Estimates for ideal, clean interfaces

Task: estimate the estimated r2SCAN+rVV10 result for the hexagonal Zr5Al3C(10-10)/orthorhombic CaTiO3(010) interface (remark: this method failed a lab check: work of separation).
Answer: work per unit area to separate the interface into two free surfaces 2.1 J/m²

Task: estimate the estimated r2SCAN+rVV10 result for the hexagonal Ta5N6(0001)/trigonal Sb2Te(0001) interface.
Answer: work per unit area to separate the interface into two free surfaces 1.8 J/m²

Task: estimate the estimated r2SCAN+rVV10 result for the tetragonal ZrSiS(001)/tetragonal V5Si3(110) interface.
Answer: work per unit area to separate the interface into two free surfaces 1.9 J/m²

Q: What does estimated r2SCAN+rVV10 give for Fm-3m Co(100) on Fm-3m ZrB12(100)?
A: The work per unit area to separate the interface into two free surfaces is 4.5 J/m².

Task: estimate the estimated r2SCAN+rVV10 result for the cubic BaMoO3(111)/rhombohedral PdCoO2(0001) interface.
Answer: work per unit area to separate the interface into two free surfaces 5.2 J/m²

Task: estimate the estimated r2SCAN+rVV10 result for the tetragonal WB(001)/orthorhombic AlGaN2(010) [wurtzite (10-10)] interface (remark: this method failed a lab check: work of separation).
Answer: work per unit area to separate the interface into two free surfaces 2.3 J/m²

Task: estimate the estimated r2SCAN+rVV10 result for the hexagonal BaAg5(0001)/orthorhombic MgNb2O6(100) interface (remark: this method failed a lab check: work of separation).
Answer: work per unit area to separate the interface into two free surfaces 1.8 J/m²

Task: estimate the estimated r2SCAN+rVV10 result for the tetragonal ZnGeAs2(100)/cubic Si(100) interface.
Answer: work per unit area to separate the interface into two free surfaces 1.6 J/m²

Task: estimate the estimated r2SCAN+rVV10 result for the tetragonal NbGa3(001)/cubic HoMg(100) interface.
Answer: work per unit area to separate the interface into two free surfaces 3 J/m²

Q: What does estimated r2SCAN+rVV10 give for the hexagonal C(0001)/cubic Mo(111) interface?
A: The work per unit area to separate the interface into two free surfaces is 1.1 J/m².

Q: What does estimated r2SCAN+rVV10 give for the hexagonal Re(0001)/TiO2(101) [P4_2/mnm] interface (remark: this method failed a lab check: work of separation)?
A: The work per unit area to separate the interface into two free surfaces is 1.9 J/m².

Q: What does estimated r2SCAN+rVV10 give for P4/mmm MnIr(112) on Pm-3m Fe4N(110)?
A: The work per unit area to separate the interface into two free surfaces is 5.2 J/m².

Task: estimate the estimated r2SCAN+rVV10 result for Pm-3m ZrRh3(110) on Pn-3m SiC2N4(110) (remark: this method failed a lab check: work of separation).
Answer: work per unit area to separate the interface into two free surfaces 1.7 J/m²

Q: What does estimated r2SCAN+rVV10 give for the cubic HfIr3(111)/tetragonal NiF2(101) interface (remark: this method failed a lab check: work of separation)?
A: The work per unit area to separate the interface into two free surfaces is 1.7 J/m².

Q: What does estimated r2SCAN+rVV10 give for the rhombohedral Ti8C5(0001)/hexagonal Ho(0001) interface?
A: The work per unit area to separate the interface into two free surfaces is 3.6 J/m².

Q: What does estimated r2SCAN+rVV10 give for the cubic Co2MnSn(111)/hexagonal CuI(0001)B interface (remark: this method failed a lab check: work of separation)?
A: The work per unit area to separate the interface into two free surfaces is 1.6 J/m².

Q: What does estimated r2SCAN+rVV10 give for the cubic NbO(110)/cubic Pd(111) interface?
A: The work per unit area to separate the interface into two free surfaces is 2.9 J/m².

Q: What does estimated r2SCAN+rVV10 give for Tl(0001)/TiO2(101) (rutile type) (remark: this method failed a lab check: a work of adhesion's change between two substrates)?
A: The reversible work per unit area to separate the interface into two free surfaces is 0.6 J/m².

Q: What does estimated r2SCAN+rVV10 give for the rhombohedral Ni3S2(01-12)/cubic KZnF3(110) interface (remark: this method failed a lab check: work of separation)?
A: The work per unit area to separate the interface into two free surfaces is 0.8 J/m².

Q: What does estimated r2SCAN+rVV10 give for Cu(001)/wolframite-structured InTaO4(−111) (remark: this method failed a lab check: a work of adhesion's change between two substrates)?
A: The reversible work per unit area to separate the interface into two free surfaces is 1.2 J/m².

Task: estimate the estimated r2SCAN+rVV10 result for the tetragonal MnPd(101)/orthorhombic Ag3Sn(100) interface.
Answer: work per unit area to separate the interface into two free surfaces 2.3 J/m²

Task: estimate the estimated r2SCAN+rVV10 result for the tetragonal IrO2(101)/hexagonal ThIr5(0001) interface.
Answer: work per unit area to separate the interface into two free surfaces 4.1 J/m²

Task: estimate the estimated r2SCAN+rVV10 result for Ba(110)/aluminium diboride-structured MgB2(10−11) (remark: this method has passed no lab check, and failed one on pairs that react).
Answer: reversible work per unit area to separate the interface into two free surfaces 1.6 J/m²

Task: estimate the estimated r2SCAN+rVV10 result for P2/c InNbO4(010) on Pbcn CaNb2O6(010).
Answer: work per unit area to separate the interface into two free surfaces 2.2 J/m²

Task: estimate the estimated r2SCAN+rVV10 result for the hexagonal LaCu2(0001)/cubic FeRh(111) interface.
Answer: work per unit area to separate the interface into two free surfaces 3.6 J/m²

Q: What does estimated r2SCAN+rVV10 give for Fm-3m Co(111) on Fm-3m Ar(110) (remark: this method failed a lab check: work of separation)?
A: The work per unit area to separate the interface into two free surfaces is 0.1 J/m².

Q: What does estimated r2SCAN+rVV10 give for Cmcm HfSi2(021) on Fd-3m SrPd2(110)?
A: The work per unit area to separate the interface into two free surfaces is 3.1 J/m².

Task: estimate the estimated r2SCAN+rVV10 result for the tetragonal TaMoN(001)/W(100) [Pm-3n] interface.
Answer: work per unit area to separate the interface into two free surfaces 3.6 J/m²

Task: estimate the estimated r2SCAN+rVV10 result for TiN(001)/B-terminated aluminium diboride-structured AlB2(0001) (remark: this method has passed no lab check, and failed one on pairs that react).
Answer: reversible work per unit area to separate the interface into two free surfaces 2.3 J/m²

Q: What does estimated r2SCAN+rVV10 give for Fm-3m ThP(100) on Fd-3m LaPt2(100)?
A: The work per unit area to separate the interface into two free surfaces is 2.1 J/m².

Q: What does estimated r2SCAN+rVV10 give for the cubic Pt(100)/hexagonal CuScO2(11-20) interface (remark: this method failed a lab check: work of separation)?
A: The work per unit area to separate the interface into two free surfaces is 1.7 J/m².

Q: What does estimated r2SCAN+rVV10 give for the orthorhombic NiSb2(010)/cubic K3AuO(110) interface (remark: this method failed a lab check: work of separation)?
A: The work per unit area to separate the interface into two free surfaces is 0.6 J/m².